These calculated values have been blurred a little, so none is exact

Within approximate HSE06, a gallium atom occupying a hafnium site next to tungsten at a hafnium site in Hf0.5Zr0.5O2 in hafnia's polar orthorhombic form, with Hf and Zr in alternate (001) planes (remark: some electrons of Ga_Hf–W_Hf(-4) may be the host's own; some electrons of W_Hf(-3) may be the host's own; a level of Ga_Hf–W_Hf may be missing) is found to have a pair binding energy (Ga_Hf(-1) + W_Hf(-3) → Ga_Hf–W_Hf(-4)) of 0.15 eV. A single H interstitial in the first coordination shell of a single Al atom replacing Hf in HfO2 [Pca21] was studied in approximate HSE06, where its neutral-state association energy equals 5.24 eV. A complex of a vacant O site and Mg at a site normally held by Sc at nearest-neighbour separation in cubic Sc2O3 [Ia-3] was studied in approximate HSE06 (remark: at or just beyond a band edge in HSE06), where its thermodynamic charge transition level (-1/-2) from the valence band equals 4.98 eV. The C_N-Ca_Ga pair in wurtzite GaN [P63mc] was studied in approximate HSE06, where its pair binding energy at total charge -1 equals 0.49 eV. Within approximate HSE06, the Ga_Al-N_i pair in wurtzite AlN is found to have a transition level above valence band (+1/0) of 2.11 eV. Within approximate HSE06, one H atom in an interstitial position paired with Al occupying one Zn site at nearest-neighbour distance in wurtzite ZnO [P63mc] is found to have a binding energy of the neutral pair of -0.3 eV. Migration of interstitial Cl in LaAlO3 [R-3c] (rhombohedral, charge +1) was studied in approximate HSE06, where its migration barrier (in all three dimensions) equals 1.79 eV. Within approximate HSE06, N at an O site paired with a missing O atom in rutile SnO2 (remark: N_O–v_O(+6) may not be converged; the host may rearrange around N_O–v_O(+6); N_O(+5) can rearrange into a lower defect; N_O(+5) may not be converged; the host may rearrange around N_O(+5)) is found to have a binding energy (positive if they attract) (Fermi level at the valence band's top) of -2.22 eV. Within approximate HSE06, the V_O defect with Al occupying one Si site as its nearest neighbour in hafnon, HfSiO4 is found to have a complex binding energy, Al_Si(-1) + v_O(-2) → Al_Si–v_O(-3) of -1.28 eV. Migration of interstitial Br in Al2O3 [C2/m] (θ-phase, charge -1) was studied in approximate HSE06 (remark: In r2SCAN a form with the displaced host atom further from the guest, or the host further rearranged, lies up to 0.5 eV below the lowest compact form), where its migration barrier (along [0 1 0]) equals 1.56 eV. Within approximate HSE06, Na on Cu's site next to interstitial H in cuprite Cu2O (remark: Na_Cu–H_i(-1) is lower with its parts further apart; the host may rearrange around H_i(-1)) is found to have an association energy for Na_Cu(0) + H_i(-1) → Na_Cu–H_i(-1) of 0.55 eV. Within approximate HSE06, C on interstitial sites, q = 0 in bulk 2H-MoS2 is found to have a migration barrier (within the (0 0 1) plane) of 2.45 eV.